ML estimates

With ML-r2SCAN, we obtain for Ag2NiWO4 in P1, #1 (remark: without LO-TO splitting) a top zone-centre optical mode of 819 cm-1.
With ML-r2SCAN+rVV10 with HSE06 band edges, we obtain for the NiSi2(111)/1L PdS2 junction (remark: this method failed a lab check) an electron barrier height of 0.69 eV.
Calculations on a neutral iridium monovacancy in Rb4Ba12Zr3Ir15N6 in I4/m, #87 (Ir-rich) with ML-r2SCAN yield a defect formation enthalpy ΔH_f of 0.88 eV.
Calculations on Sb0.18Se0.82 glass with ML-r2SCAN+D3 (remark: a learned potential made the glass) yield an estimated E_g excluding tail states of 1.12 eV.
With ML-r2SCAN+rVV10, we obtain for Ni(111) on CaCO3(10−14) (calcite structure) (remark: this method failed a lab check) a reversible work per unit area to separate the interface into two free surfaces of 0.76 J/m².
Calculations on Zr2SiSSe2 in P-4m2, #115 with ML-r2SCAN yield an estimated band-gap energy of 0.00 eV.
Calculations on Hf5Ge3 on AlN(0001) with ML-r2SCAN yield an interface energy E_int of 2.13 J/m².
Calculations on HfInTcMo in I-4m2, #119 with ML-r2SCAN yield a plasma energy of 2.53 eV.
With ML-r2SCAN with HSE06 band edges, we obtain for Ta2C/CdZnTe2(001) (remark: this method failed a lab check) an electron barrier height of 0.70 eV.
With ML-r2SCAN with hybrid band edges, we obtain for an a-Sc0.7Zn0.3O1.35/4H-SiC gate stack (remark: a learned potential made the glass; this method failed a lab check) a CBO (Sc0.7Zn0.3O1.35 − 4H-SiC) of 0.08 eV.
With ML-r2SCAN, we obtain for Al7Ga7MoSe7S17 in Cmc21, #36 a high-frequency dielectric constant ε_∞ (r2SCAN) of 5.54.
With ML-r2SCAN, we obtain for a neutral scandium monovacancy in Sc3Mn5Al3Sn4Ge2 in Amm2, #38 (Sc-rich) a defect formation enthalpy ΔH_f of 2.35 eV.
Calculations on SnSi15F64 in P-43m, #215 with ML-r2SCAN+rVV10 yield an electron effective mass m* of 1.59 m_0.
With ML-r2SCAN, we obtain for V2C on BeTe(110) an interface energy E_int of 1.75 J/m².
Calculations on TiTeF8 in P21 with ML-r2SCAN and r2SCAN+rVV10 yield a static dielectric constant of 10.2.
With ML-r2SCAN, we obtain for Ho2S3 in Pnma (at 300 K) a lattice thermal conductivity κ_pure of isotopically pure material of 3.09 W/m-K.